Estimated by a model fitted to DFT

tetragonal Mg2NF(001) on top of tetragonal MgF2(100) by ML-estimated r²SCAN+rVV10 => ideal work of separation (W_sep) 0.95 J/m^2
tetragonal MoSi2(101) on top of orthorhombic LaRh(010) by ML-estimated r²SCAN+rVV10 => ideal work of separation (W_sep) 2.84 J/m^2
cubic YIr2(111) on top of hexagonal Tl(0001) by ML-estimated r²SCAN+rVV10 => ideal work of separation (W_sep) 2.3 J/m^2
orthorhombic Cu2MgSiS4(010) on top of trigonal Pr2O2S(01-11) by ML-estimated r²SCAN+rVV10 => ideal work of separation (W_sep) 0.55 J/m^2
cubic MgAg(110) on top of monoclinic ZrMo2O8(11-1) by ML-estimated r²SCAN+rVV10 (remark: this method failed a lab check: work of separation) => ideal work of separation (W_sep) 1.37 J/m^2
tetragonal ZnIn2Se4(100) on top of cubic KTaO3(110) by ML-estimated r²SCAN+rVV10 => ideal work of separation (W_sep) 0.32 J/m^2
tetragonal Sn(110) on top of tetragonal CuBSe2(101) by ML-estimated r²SCAN+rVV10 (remark: this method failed a lab check: work of separation) => ideal work of separation (W_sep) 1.06 J/m^2
Pm-3m LaB6(111) on Pm-3m BaSnO3(100) by ML-estimated r²SCAN+rVV10 (remark: this method failed a lab check: work of separation) => ideal work of separation (W_sep) 1.74 J/m^2